Approximate values: calculated results with some random noise added.

Property: upper bound on the migration barrier (in all three dimensions); system: migration of the Y_Ga–Vac_Ga pair in β-gallium sesquioxide (q=-3) (remark: r2SCAN's barrier changed by +0.34 eV from the smaller supercell to the larger, so it may not be converged in the cell's size; In r2SCAN a form with the empty site further from the guest, or the host further rearranged, lies up to 0.2 eV below the lowest compact form); approximate r2SCAN value: about 3.71 eV.
The vacancy formation energy for migration of the Ti_W–Vac_W pair in bcc wolfram, according to approximate r2SCAN, is 3.75 eV.
Approximate r2SCAN puts the migration barrier (in all three dimensions) for migration of the Se_As–Vac_As pair in zinc-blende boron monoarsenide (q=0) (remark: In r2SCAN the search met a form with two or more host atoms on other elements' sites, 4.9 eV under the path's top; The r2SCAN search in 64 sites also met a path whose top is at only about 6.1 eV; The program warned of unstable_filling at the lowest form or on the highest hop, so an electronic state may not be the lowest; At the highest saddle the closed shell isn't the lowest electronic state) at 6.48 eV.
The approximate r2SCAN number for the segregation energy (from the interior of Si0.5Ge0.5) of an interstitial sodium impurity at the film-substrate interface of Si₀.₅Ge₀.₅ on Si(111) (0.65×10¹⁴ per cm²) (remark: the alloy is an ordered stand-in) is about 0.0 eV.
The entry for a substitutional N impurity at the O site adjacent to a vacant O site (N_O–Vac_O) in hafnium(IV) oxide (Pca2₁, #29) (remark: a level of N_O–v_O may be missing) records the approximate HSE06 metastable transition level below conduction band (-1/-2) as 0.49 eV.
For a substitutional Si impurity at the Sc site adjacent to a vacant O site (Si_Sc–Vac_O) in C-type scandium sesquioxide, the approximate r2SCAN lowest energy found relative to the nearest pair (charge +3, 3.9 Å apart) is about 1.41 eV.
With exchange and correlation described by approximate r2SCAN with HSE06 band edges, the hole barrier for the In₂AsP(110)/Tb interface (remark: this method failed a lab check: a barrier's change between two contacts on one III–V crystal; this method failed a lab check: a barrier's change between two nitrides or other such compounds on Si or Ge; 4f levels left out) is about 1.2 eV.
The value we adopt for the approximate PBE0 transition level above valence band (+3/+2) of interstitial Cu in alpha-Al2O3 (R-3c) is 0.91 eV.
Approximate r2SCAN (VASP, relaxed) | Sb for Si in plane 4 (site 1, with 4 Si as neighbours) at a contact of amorphous Pt0.50Si0.50 on Si, sample 1 | shift of the electron barrier | about -1.2 eV
For a substitutional Sc impurity at the Hf site adjacent to a substitutional Ta impurity at the Hf site (Sc_Hf–Ta_Hf) in monoclinic hafnium(IV) oxide (P2₁/c, #14), the binding energy (positive if they attract) (between neutral defects) expected from approximate HSE06 is 3.97 eV.
